Estimated by a model fitted to DFT

Crystal, Theory, Remark, Work of separation W_sep [J m⁻²]
δ-NbN(100)/PdAs2(100) junction, ML-r²SCAN+rVV10, -, 1.96
Mo3Si(100)/Sr3SiO(010) junction, ML-r²SCAN+rVV10, this method failed a lab check: work of separation, 2.02
Fe(110) on a N-terminated Ta2N(−12−11) (ε-Fe2N structure) substrate, ML-r²SCAN+rVV10, "this method has passed no lab check, and failed one on pairs that react", 3.81
Cu3Au(111) on ZrO2(100) (polar orthorhombic hafnia structure), ML-r²SCAN+rVV10, this method failed a lab check: a work of adhesion's change between two substrates, 0.81